According to ML-r2SCAN, Sr6FeN5 (strontium iron nitride) [P63/mcm, hexagonal] (remark: without LO-TO splitting) has a highest Γ-point phonon frequency of 703 cm⁻¹.

According to ML-r2SCAN, HfPo2O6 [P42/mnm, tetragonal] (remark: without LO-TO splitting) has a highest Γ-point phonon frequency of 704 cm⁻¹.

According to ML-r2SCAN, Cs3ZnH5 (cesium zinc hydride) [I4/mcm, tetragonal] (remark: without LO-TO splitting) has a highest Γ-point phonon frequency of 1507 cm⁻¹.

At the ML-r2SCAN+rVV10 level, CsErCdSe3 [Cmcm] (remark: without LO-TO splitting) shows a highest Γ-point phonon frequency of 211 cm⁻¹.

According to ML-r2SCAN, LaZrTi5Al5Co2 [P-6m2, hexagonal] (remark: without LO-TO splitting) has a highest Γ-point phonon frequency of 372 cm⁻¹.

At the ML-r2SCAN+U level, Cu2NiMnO4 (copper nickel manganese oxide) [P2/m, monoclinic] (remark: without LO-TO splitting) shows a highest Γ-point phonon frequency of 676 cm⁻¹.

At the ML-r2SCAN level, SrBi(TeO3)2Cl [Cmc21, orthorhombic] (remark: without LO-TO splitting) shows a highest Γ-point phonon frequency of 760 cm⁻¹.

According to ML-r2SCAN+rVV10, Mn8TeSe3S4 [P2] (remark: without LO-TO splitting) has a highest Γ-point phonon frequency of 305 cm⁻¹.

According to ML-r2SCAN, HfCsCr4Se8 (hafnium cesium chromium selenide) [F-43m, cubic] (remark: without LO-TO splitting) has a highest Γ-point phonon frequency of 279 cm⁻¹.

According to ML-r2SCAN, CaPdPtAl2 intermetallic [P4/nmm, tetragonal] (remark: without LO-TO splitting) has a highest Γ-point phonon frequency of 334 cm⁻¹.

At the ML-HSE06 level, MgZrO3 (magnesium zirconium oxide) [R-3, rhombohedral] (remark: without LO-TO splitting) shows a highest Γ-point phonon frequency of 688 cm⁻¹.

At the ML-r2SCAN level, BiNbO4 (bismuth niobium oxide) [I41/a, tetragonal] (remark: without LO-TO splitting) shows a highest Γ-point phonon frequency of 803 cm⁻¹.

At the ML-r2SCAN+U level, Mo32O47 (molybdenum oxide) [C2, monoclinic] (remark: without LO-TO splitting) shows a highest Γ-point phonon frequency of 687 cm⁻¹.

At the ML-r2SCAN+U level, Y3CuO6 (yttrium copper oxide) [Cmmm, orthorhombic] (remark: without LO-TO splitting) shows a highest Γ-point phonon frequency of 641 cm⁻¹.

At the ML-r2SCAN level, MgHfTeO6 [P-31c, trigonal] (remark: without LO-TO splitting) shows a highest Γ-point phonon frequency of 718 cm⁻¹.

At the ML-r2SCAN+U level, CaTa4MnP9O33 [C2, monoclinic] (remark: without LO-TO splitting) shows a highest Γ-point phonon frequency of 1307 cm⁻¹.

At the ML-HSE06 level, As4O6 [P63/mmc] (remark: without LO-TO splitting) shows a highest Γ-point phonon frequency of 888 cm⁻¹.

According to ML-r2SCAN, Ba2Y3NiGe3Au3 [Pnma, orthorhombic] (remark: without LO-TO splitting) has a highest Γ-point phonon frequency of 213 cm⁻¹.

At the ML-HSE06 level, La3NiAlO7 (lanthanum nickel aluminum oxide) [P63, hexagonal] (remark: without LO-TO splitting) shows a highest Γ-point phonon frequency of 805 cm⁻¹.

According to ML-HSE06, Pb4Zr3GeO12 [R3m, rhombohedral] (remark: without LO-TO splitting) has a highest Γ-point phonon frequency of 819 cm⁻¹.

According to ML-r2SCAN, NdScTaInBi2O10 [P3m1, trigonal] (remark: without LO-TO splitting) has a highest Γ-point phonon frequency of 761 cm⁻¹.

According to ML-r2SCAN, CaY6Nb6O18 (calcium yttrium niobium oxide) [R-3, rhombohedral] (remark: without LO-TO splitting) has a highest Γ-point phonon frequency of 704 cm⁻¹.

According to ML-r2SCAN+U, FeTiB2O6 [Immm, orthorhombic] (remark: without LO-TO splitting) has a highest Γ-point phonon frequency of 1275 cm⁻¹.

At the ML-r2SCAN+rVV10 level, Rb2HfS3 (rubidium hafnium sulfide) [Pnma, orthorhombic] (remark: without LO-TO splitting) shows a highest Γ-point phonon frequency of 401 cm⁻¹.

At the ML-r2SCAN level, MgCd2In6S12 (magnesium cadmium indium sulfide) [Fd-3m, cubic] (remark: without LO-TO splitting) shows a highest Γ-point phonon frequency of 355 cm⁻¹.

At the ML-r2SCAN level, Ti2P (titanium phosphide) [P-31m, trigonal] (remark: without LO-TO splitting) shows a highest Γ-point phonon frequency of 422 cm⁻¹.

At the ML-HSE06 level, Tl3Ga5O12 (thallium gallium oxide) [Pc, monoclinic] (remark: without LO-TO splitting) shows a highest Γ-point phonon frequency of 747 cm⁻¹.

At the ML-r2SCAN level, ZnGa2TiO6 [P4/ncc] (remark: without LO-TO splitting) shows a highest Γ-point phonon frequency of 793 cm⁻¹.

According to ML-r2SCAN+U+rVV10, VI3 (vanadium iodide) [P-1, triclinic] (remark: without LO-TO splitting) has a highest Γ-point phonon frequency of 240 cm⁻¹.

According to ML-HSE06, Li2Ti12O25 [P1] (remark: without LO-TO splitting) has a highest Γ-point phonon frequency of 953 cm⁻¹.

At the ML-r2SCAN+rVV10 level, BaSrSeS [R3m, rhombohedral] (remark: without LO-TO splitting) shows a highest Γ-point phonon frequency of 206 cm⁻¹.

At the ML-r2SCAN+U level, TeCrAs2O8 [P-1, triclinic] (remark: without LO-TO splitting) shows a highest Γ-point phonon frequency of 869 cm⁻¹.